At the ML-r2SCAN level, TiZn5Al7 [Imm2] shows an estimated band gap of 0.00 eV. At the ML-r2SCAN level, Y4PdZnAl2 [I4/mmm] shows an estimated band gap of 0.00 eV. At the ML-r2SCAN+rVV10 level, CuSb2Te4F20 [I-4] shows an estimated band gap of 1.33 eV. At the ML-r2SCAN+rVV10 level, Bi3SBr7 [P3m1] shows an estimated band gap of 2.51 eV. According to ML-r2SCAN, YHf2N [P63/mmc] has an estimated band gap of 0.00 eV. At the ML-r2SCAN level, CdHf2Zr2C3 [P63/mmc] shows an estimated band gap of 0.00 eV. According to ML-r2SCAN, ScMg2Au [F-43m] has an estimated band gap of 0.00 eV. According to ML-r2SCAN, BaSrBi4Mo2Pd2Rh2 [I-42d] has an estimated band gap of 0.00 eV. According to ML-r2SCAN, Al3IrRh [Imma] has an estimated band gap of 0.00 eV. At the ML-r2SCAN level, SrAgAlSn2 [I-4m2] shows an estimated band gap of 0.00 eV. According to ML-r2SCAN, K5ThF9 [Cmc21] has an estimated band gap of 6.87 eV. According to ML-r2SCAN+U, CuMn5(PO4)4 [P21] has an estimated band gap of 0.49 eV.